1. Be2CuGaS4 (space group I-42m), Br dopant on a Ga site (Br_{Ga}): an ML model of the study of a defect (r²SCAN, against HSE06's band edges) (remark: further charges may be stable) defect formation energy (DFE) with EF at the center of the band gap, under defect-favoring growth conditions 3.19 eV
2. interface between V2AlC and GaP(110): ML-r2SCAN specific interface energy γi 0.59 J/m2
3. Fm-3m Cu(110) on P2/c YTaO4(010), fit 4: ML-r²SCAN+rVV10 with HSE06 band edges (remark: this method failed a lab check) barrier height ΦBn 0.78 eV
4. I41/amd TaBO4(100) on F-43m YPtSb(100), fit 2: ML-r²SCAN+rVV10 with HSE06 band edges valence band offset ΔEv (positive if lower in the substrate) -4.54 eV
5. Co2Cu2Ge4Ta5 (100) (space group I4/m): ML-r2SCAN surface formation energy 2.16 J/m2
6. interface between Ni4B3 and O-terminated diamond(111): ML-r²SCAN with HSE06 band edges (remark: this method failed a lab check) barrier height ΦBn 3.09 eV
7. amorphous Te70Sb12Si11As7: an ML model of a learned potential volumetric mass density 5.33 g/cc
8. BaCaSn2Te (space group P4mm): ML-r2SCAN bulk modulus 29.1 GPa
9. CsSb(PO4)2 (space group P-3), interstitial Cl, in the growth that favours it most: ML-r²SCAN with HSE06 band edges (remark: further charges may be stable) midgap formation energy 2.56 eV
10. Pd2Sc2Th (space group I4/mmm): ML-r2SCAN electron-phonon resistivity at 300 K 45.4 micro-ohm cm
11. Cu3Fe9O16 (space group P31m): ML-r2SCAN bulk modulus 173 GPa
12. Cd3NiSe4 (space group P-43m), Cd_Ni–Ni_Cd double antisite, charge: 0: ML-r²SCAN+rVV10 swap energy ΔE_swap for two nearby atoms 0.00 eV
13. CrBr3 homobilayer (parent space group 12): ML-r²SCAN+rVV10 (remark: this method failed a lab check) separation energy per unit area 0.202 J/m2
14. O5Sc2Ti (112) (space group Cm), from the bulk band edges: ML-HSE06 ionization energy 7.59 eV
15. amorphous As67Se33: ML-r²SCAN with HSE06's shift (remark: a learned potential made the glass; this method failed a lab check) estimated optical band gap (Tauc) 1.17 eV
16. GaAs1−xSbx (x = 0.875)/AlSb heterojunction grown on GaSb(001): ML-HSE06 with spin–orbit coupling (remark: this method failed a lab check) conduction band offset ΔEc (positive if lower in the first layer) 0.60 eV
17. NSiTa3 (space group Cmcm): ML-PBEsol electron-phonon resistivity at 300 K 38.3 micro-ohm cm
18. AgFe2Nb (331) (space group Fm-3m): ML-r²SCAN+rVV10 work function 4.30 eV
19. H4I2MgS2 (10-3) (space group P21), from the bulk band edges: ML-HSE06 ionization energy 6.89 eV
20. RbCaAl3Si5O16 (space group P-1): ML-r²SCAN and r²SCAN+rVV10 low-frequency dielectric constant 5.69
21. interface between CuSe2 and AlN(0001): ML-r2SCAN specific interface energy γi 1.59 J/m2
22. La11Ru4 (space group Fm-3m): ML-r2SCAN G 14.2 GPa
23. In6O12Te (02-21) (space group R-3): ML-r2SCAN ionization energy 6.51 eV
24. interface between NiSb and Si(111): ML-r2SCAN specific interface energy γi 0.40 J/m2
25. Cu2HgO3 (space group C2/c), (001) surface: ML-r²SCAN+rVV10 ionization energy 5.32 eV
26. amorphous Se38Te23As20Sb19: an ML model of a learned potential volumetric mass density 5.08 g/cc
27. 2,4,6-trichloro-1,3,5-triazine (C3N3Cl3) (space group C2/c), Cl hopping between interstitial positions, ion charge: -1, path: the easiest: ML-r²SCAN+rVV10 on a learned potential's paths migration barrier Em 0.46 eV
28. CaMg3O12Si4 (space group C2): ML-r2SCAN optical dielectric constant 2.77
29. amorphous Ta2O5/Al2O3-doped TiO2 (14.9 mol% Ta2O5 and 4.2 mol% Al2O3): ML-r²SCAN+rVV10 (remark: a learned potential made the glass) Young's modulus (Y) 113 GPa
30. CaYb (10-10) (space group P63/mmc): ML-r2SCAN work function 2.82 eV
31. SiS2 (space group Ibam), (110) surface: ML-r²SCAN+rVV10 ionization energy 6.47 eV
32. Al2TaZn (space group I4/mmm): ML-r2SCAN bulk modulus 142 GPa